Estimates, from a fitted model

Columns: ML-estimated band gap [eV]; ML-estimated Debye temperature [kelvins]
RbTi1.19Mo0.81O6 is 2.9, 380
BiI0.77Br0.23 is 0.20, 100
K0.9Na0.1NbSe2O7 is 3.9, 310
CsPb2Cl0.89Br4.11 (I4/mcm) is 3.8, 110
CdCs3S3 is 3.3, 140
Si0.4Te0.6O2 is 4.6, 360
Ba2GaS5Y is 3.1, 270
Be3P2 (Ia-3) is 1.5, 760
Mn3Na2O8Zn is 1.6, 470
Ni0.02Mn0.98SiN2 is 3.5, 690
La2Zr1.9Ti0.1O7 (Fd-3m) is 4.6, 510
Cu0.42Bi2Se2.9S0.1 is 0.63, 160
La2NiO6P is 3.5, 450
CsPbI2.56Cl0.44 is 1.9, 110
NO11Sb3Se2 is 3.7, 300
AlTe is 2.1, 200
B2O6Sr2Zn (C2/m) is 5.6, 410
GeLu2Se5 is 1.5, 220
Er2EuS4 is 1.8, 270
Ag6ClSe5V is 1.0, 150
Ba1.7Sr0.3TeO is 2.9, 170
Dy4N2O3 is 2.6, 370
ordered CsPdI0.5Cl3.5 is 1.7, 130
S0.7O0.3 is 2.9, 190
Ba2Nb0.16V1.84Te2O11 is 3.2, 280
Cs2Zn3S4 is 4.0, 230
F4STl6 (P4/mnc) is 2.3, 120
F27Na6Sc2Ta3 is 6.8, 290
K4Pb3F10 is 4.9, 220
HoB(SbSe4)2 is 1.3, 170
O6Se2Si is 5.8, 390
ErIO (P4/nmm) is 4.4, 200